Properties predicted by machine learning for materials that may not exist (not calculations):

Formula	Space group	Case	Theory	Remark	Donor level (0/+) above Ev [eV]
Ba2ZrO4	I4/mmm	K_Ba	ML-r2SCAN with HSE06 band edges	further charges may be stable	0.7
Cd3ZnSe4	P-43m	Se_Zn	ML-r2SCAN+rVV10 with HSE06 band edges	further charges may be stable	0.5
SrCuScSe3	P21/m	La_Sr	ML-HSE06	further charges may be stable	1.3
AlSiP	P3m1	O_P	ML-HSE06	further charges may be stable	1.2
LiCa3Si2BiO9	P-1	O_i	ML-HSE06	further charges may be stable	0.6
MgTiO3	R-3	Hf_Ti	ML-HSE06	further charges may be stable	0.7
KTlO2	R-3m	Cl on O's site	ML-r2SCAN with HSE06 band edges	further charges may be stable	2.1
BeB2C2	Pmmn	N_C	ML-HSE06	further charges may be stable	1.3
Sc2Si2O7	C2/m	Zr_Sc	ML-HSE06	further charges may be stable	5.4
LiInSe2	I-42d	Li_In	ML-HSE06	further charges may be stable	0.4
La3Mo4O16Cl	P-1	Cl_O	ML-r2SCAN with HSE06 band edges	further charges may be stable	3.4
Li2MgHgP2	I-42d	Sn_P	ML-r2SCAN+rVV10 with HSE06 band edges	further charges may be stable	0.3
In6TeO12	R-3	Cl on O's site	ML-r2SCAN with HSE06 band edges	further charges may be stable	2.9
Cu3Si3Te3Mo2S7	C2/c	Si_S	ML-r2SCAN with HSE06 band edges	further charges may be stable	0.2
HoPdBi	F-43m	Te_Bi	ML-r2SCAN with HSE06 band edges	further charges may be stable; 4f levels left out	0.2
Ag3BiRu2(SO4)6	P1	Va_O	ML-r2SCAN with HSE06 band edges	further charges may be stable	0.5
HfZr2O6	R-3m	Va_O	ML-HSE06	further charges may be stable	4.0
Bi2Ni2O5	P2	Bi_Ni	ML-HSE06	further charges may be stable	2.2
Mg6TeS5	C2/m	Va_Te	ML-DD-RSH-CAM	further charges may be stable	2.3
Cd4ZnS5	R3m	Al_Zn	ML-HSE06	further charges may be stable	2.2
InN	P63mc	N vacancy	ML-DD-RSH-CAM	further charges may be stable	0.7
La2WO6	Pmn21	Zr on La's site	ML-r2SCAN with HSE06 band edges	further charges may be stable	3.5
Pr3Cu3Sb4	I-43d	Al_Sb	ML-r2SCAN with HSE06 band edges	further charges may be stable; 4f levels left out	0.1